The following values are all machine-learning estimates of the named functional's results, rather than calculations or measurements. Some random noise has been added.

For Re substituting for Si and a single Au interstitial side by side in SiGe (F-43m), ML-estimated HSE06 gives the neutral-state binding energy as about 1.51 eV.
Estimated segregation energy per dopant atom for Ru at an interstitial site at the buried interface of Al-covered Ge(111) (remark: an idealized interface) (ML-estimated r2SCAN): about -3.34 eV.
Result for one Li atom in an interstitial position at the Ge(111) face beneath a layer of Li (remark: an idealized interface), ML-estimated r2SCAN level, interface segregation energy: -0.44 eV.
The ML-estimated HSE06 result for the neutral-pair binding energy (positive when the pair is more stable than its separate neutral parts) of the Cu_i defect captured by a vacant Si site in orthorhombic Si2N2O is 8.2 eV.
Applied to SiGe, ordered as zinc blende (the real alloy is random) containing the Pd-on-Si substitution and Pt substituting for Ge as nearest neighbours, ML-estimated HSE06 gives the pair dissociation energy (energy needed to split the neutral pair into isolated neutral defects) as 0.5 eV.
